Estimates, from a fitted model

As a reference point, SrMg(CO3)2 has an ML-estimated coefficient of thermal expansion of 18 10⁻⁶/K.
As a reference point, PdPb0.95Cu0.05O2 (Imma) has an ML-estimated fundamental band gap of 1.2 eV.
As a reference point, Ba0.252Ca0.756Mg0.984Mn0.003Fe0.005C2O6 has an ML-estimated thermal conductivity of 0.0482 W/(cm K).
As a reference point, DySb12Os4 has an ML-estimated lattice thermal conductivity of 1.82 W/(m K).
As a reference point, PrMgSi2 has an ML-estimated highest optical phonon frequency of 360 cm^-1.
As a reference point, Si4P3.85As0.15Ru has an ML-estimated fundamental band gap of 1.5 eV.
As a reference point, Y3Fe5Se12 has an ML-estimated thermal conductivity of 0.00322 W/(cm K).
As a reference point, Nd6Ho4Si6O27 has an ML-estimated coefficient of thermal expansion of -2.7 10⁻⁶/K.
As a reference point, LiSi2P3 has an ML-estimated fundamental band gap of 2.0 eV.
As a reference point, Cd0.84Hg0.16Se has an ML-estimated fundamental band gap of 0.9 eV.
As a reference point, AgAlTl4Hg2Te10 has an ML-estimated fundamental band gap of 0.64 eV.
As a reference point, Ti0.14Fe1.86O3 has an ML-estimated thermal conductivity of 0.078 W/(cm K).